ML-DFT-r2SCAN gives Fe₈LaC₄ [No. 164] a bulk modulus K of 166 GPa.

ML-DFT-r2SCAN predicts that Sr₂ZnP₂ [No. 139] (temperature: 300) has a Tr(κL)/3 of the isotopically pure material at 300 K (BTE, r2SCAN functional) of 3.7 W m⁻¹ K⁻¹.

ML-DFT-r2SCAN predicts that a neutral sulfur vacancy in TmCrS₃ [No. 25] (μ_S at the S-rich limit) has a defect formation enthalpy ΔHf of 2.70 eV.

ML-DFT-PBEsol predicts that the (111̄) facet of manganese(VI) oxide (MnO₃) [No. 13] has a surface energy of 0.20 J/m^2.